Surrogate-model predictions

1. B₆O(011̄2) [R3̄m]/ZnAs(100) [Pbca]: surrogate r²SCAN+rVV10 work of separation 2.36 J/m²
2. Fd-3m LaPt2(111) on P63/mmc CuS(0001): surrogate r²SCAN+rVV10 work of separation 2.48 J/m²
3. SrTl(110) [Pm3̄m]/Ba₂Nb₅O₉(001) [P4/mmm]: surrogate r²SCAN+rVV10 work of separation 1.13 J/m²
4. Ta(110) [Im3̄m]/YGe(111) [Cmcm]: surrogate r²SCAN+rVV10 work of separation 3.32 J/m²
5. ZrB₂(0001) [P6/mmm]/BeTe(111)B [F4̄3m]: surrogate r²SCAN+rVV10 (remark: this method failed a lab check: work of separation) work of separation 1.95 J/m²
6. LaS(100) [Fm3̄m]/NbIr(100) [P4/mmm]: surrogate r²SCAN+rVV10 work of separation 2.43 J/m²
7. ZrIr₃(111) [Pm3̄m]/ZrRh₃(111) [Pm3̄m]: surrogate r²SCAN+rVV10 work of separation 5.63 J/m²
8. F-43m CdTe(110) on R-3 CaSnO3(10-14): surrogate r²SCAN+rVV10 work of separation 0.63 J/m²